# Learned estimates of DFT results

According to ML-DFT (r2SCAN), the sodium vanadium arsenide NaVAs (space group F$\bar{4}$3m, No. 216) has a reflectance (550 nm) of 33 %.
At the ML-DFT (r2SCAN) level, the nickel aluminum phosphide Ni$_8$Al$_2$P (space group Immm, No. 71) shows a reflectance (550 nm) of 57 %.
At the ML-DFT (r2SCAN) level, the Pr-Mn-Zn compound PrMnZn$_4$ (space group Pbam, No. 55) (remark: 4f moments left out) shows a magnetisation of 0.01 T.
At the ML-r²SCAN shifted to the HSE06 gap level, the barium potassium zinc fluoride BaK$_2$ZnF$_6$ (space group C2/m, No. 12) shows an onset of direct absorption at 10 per μm of 8.9 eV.
According to ML-DFT (r2SCAN), YAgIr2 (space group R-3m) has a rms Fermi velocity of 3.8 ×10⁵ m/s.
According to ML-DFT (r2SCAN), SrIrPdSn2 (space group P4/nmm) has a width of hyperbolic range of 0.00 eV.
According to ML-r²SCAN+U, FeSeF$_6$ (space group Immm, No. 71) has a largest spin moment within a sphere of 3.5 μB.
At the ML-DFT (r2SCAN) level, the Sr-La-Tl-Bi compound SrLa$_6$Tl$_2$Bi$_4$ (space group P3m1, No. 156) shows a mean interband ε2 from 800 to 2500 nm of 18.